Values estimated by a neural network (not first-principles results).

With ML-DFT (r2SCAN), we obtain for Li$_5$SnGe (0001) in R3m a surface energy of 0.5 J/m².
Calculations on amorphous Ta76H24 oxide with ML-DFT (r2SCAN) (remark: a learned potential made the glass) yield a static dielectric constant of 17.
Calculations on SiO$_2$/HfO$_2$ (amorphous, dipole layer: Bi oxide, cation dose: 10.9×10¹⁴/cm²) with ML-DFT (r2SCAN) (remark: a learned potential made the glass; this method failed a lab check; the HfO2 is largely crystalline) yield a threshold shift of -0.72 V.
Calculations on Nb on Hf's site in Au2HfS3 in P-1 with ML-r²SCAN+rVV10 with HSE06 band edges (remark: further charges may be stable) yield a transition level above valence band (+1/0) of 0.7 eV.
Calculations on NaLiBeS$_2$ in P3m1 with ML-hybrid DFT (HSE06) yield an electronic permittivity of 4.0.
Calculations on NiSi2 on Ge(111) with ML-r²SCAN with HSE06 band edges (remark: this method failed a lab check) yield an electron barrier of 0.6 eV.
With ML-DFT (r2SCAN), we obtain for Pd$_2$AlTe (100) in P4/nmm a work function of 4.7 eV.
Calculations on glassy Ge$_{39}$Sb$_{18}$Sn$_{11}$Te$_{32}$ with ML-DFT (r2SCAN) (remark: a learned potential made the glass) yield a static dielectric constant of 37.
With ML-DFT (r2SCAN), we obtain for half-Heusler ZrPtSn (110) (from the bulk band edges) an ionization potential of 4.6 eV.
Calculations on S vacancy diffusion in Bi$_2$S$_3$ in C2/m (ion charge: -2, path: the easiest) with ML-r²SCAN+rVV10 on a learned potential's paths yield a migration barrier of 0.9 eV.
Calculations on the (0001) surface of Sc2H2PbSe2S in P3c1 with ML-r²SCAN+rVV10 yield an ionization potential of 4.6 eV.
With ML-DFT (r2SCAN), we obtain for melt-quenched amorphous Fe$_{77}$Ni$_{10}$P$_{13}$ (remark: a learned potential made the glass) a density of 7.4 g/cm³.